Estimates, from a fitted model

Columns: ML-estimated high-frequency dielectric constant; ML-estimated band gap [electronvolts]; ML-estimated volume per atom [Å³]; ML-estimated formation enthalpy [eV per atom]; ML-estimated polycrystalline bulk modulus [GPa]
P0.6Ta0.4C2S2N3 | 3.55 3.1 19.81 0.08 11.0
AgGa0.96In0.04S2 (I-42d) | 5.7 2.6 21.4 -0.63 65
Ca0.95Ti4Mn0.05Cu3S12 | 12.9 0.36 18.17 -1.2 93
B2InN3 | 4.97 3.4 9.58 -0.65 201
RuReO4 | 12.7 0.42 10.62 -1.4 278
Ba4TaRhO8 | 4.56 2.0 15.87 -2.9 108
Tb4Sn2Te3O7 | 6.6 1.4 18.20 -2.6 87
Sr7VO12 (Cm) | 3.49 2.8 15.59 -2.8 83